# Surrogate-model predictions for possibly hypothetical materials (not first-principles results)

ML-r²SCAN gives Y3Au4Al4 [I-43m] an Im ε_inter at ħω = 0.75 eV of 43.4.
ML-r²SCAN gives AgSn [P21/m, No. 11] an Im ε_inter at ħω = 0.75 eV of 61.
ML-r²SCAN predicts that Au2BeGa [P4/mmm] has an Im ε_inter at ħω = 0.75 eV of 38.3.
ML-r²SCAN gives ScZrPd4 [Imm2, No. 44] an Im ε_inter at ħω = 0.75 eV of 30.1.